Surrogate-model predictions

baddeleyite-type hafnia, complex formed by a Na interstitial defect and a Na interstitial defect
functional: surrogate HSE06
binding energy (positive if bound) for neutral defects: 0.59 eV

Si (silicon), complex formed by a H interstitial defect and Mg at a substitutional site
functional: ML-estimated HSE06
binding energy (positive if bound) for neutral defects: 2.03 eV

cubic diamond (carbon), complex formed by a native C interstitial and Ag at a substitutional site
functional: estimated HSE06
remark: shallow levels aren't counted
(+2/+1) charge transition level above the VBM: 0.12 eV

α-aluminum oxide in R-3c, complex formed by a S-on-O substitution and a Ge-on-Al substitution
functional: ML-HSE06
remark: shallow levels aren't counted
(+5/+3) charge transition level above the VBM: 0.09 eV